| formula | space group | system | functional | remark | result |
|---|---|---|---|---|---|
| orthorhombic BiSb$_2$S$_5$ | Ama2 | (211) surface plane | ML-r2SCAN+rVV10 | - | VBM depth below vacuum 5.57 eV |
| monoclinic Ba$_3$OSe$_2$ | C2/c | (310) surface plane | ML-r2SCAN+rVV10 | - | specific surface energy 0.47 J m-2 |
| monoclinic InMo$_6$Nb$_6$Mg$_4$GeC$_9$ | Cm | (101) surface plane | ML-RPBE | - | energy of carbon adsorption with the revised Perdew–Burke–Ernzerhof (RPBE) functional 1.67 eV |
| C2/c Y$_2$MoO$_6$(100)/P$\bar{4}$2m AgIn$_5$Se$_8$(001) interface | - | - | ML-r2SCAN+rVV10 with HSE06 band edges | - | valence band discontinuity ΔE$_v$ (positive if higher in the film) -1.12 eV |
| tetragonal Zn$_3$CdSe$_4$ | P$\bar{4}$m2 | substitutional nitrogen impurity at the selenium site (NSe) | ML-r2SCAN+rVV10 with HSE06 band edges | further charges may be stable | (-/0) level relative to the valence band maximum 0.08 eV |
| trigonal Sc$_2$Y$_2$La | P3 | (10$\bar{1}$0) surface plane | ML-r2SCAN | - | specific surface energy 1.02 J m-2 |
| monoclinic tellurium tetrabromide | C2/m | (20$\bar{1}$) surface plane, from the bulk band edges | ML-HSE06 | - | VBM depth below vacuum 7.04 eV |
| monoclinic Nb$_2$La$_3$O$_{10}$ | Cc | - | ML-r2SCAN+U and HSE06 | - | static dielectric constant κ 32.9 |
| orthorhombic MnBaB$_4$ | Cmmm | - | ML-r2SCAN | - | estimated E$_{gap}$ 0.00 eV |
| I4/mmm K$_2$HgO$_2$(110)/P4$_2$/mnm titanium dioxide (101) interface | - | - | ML-r2SCAN+rVV10 with HSE06 band edges | - | valence band discontinuity ΔE$_v$ (positive if higher in the film) -0.34 eV |
| film of a-La$_{0.7}$Sr$_{0.3}$O$_{1.35}$ on silicon | - | - | ML-r2SCAN with hybrid band edges, after melting in r2SCAN | this method failed a lab check | conduction band offset (insulator minus the semiconductor) 1.42 eV |
| Ca2RhTiO6 | P21/c | - | ML-LDA | - | compression modulus 206 GPa |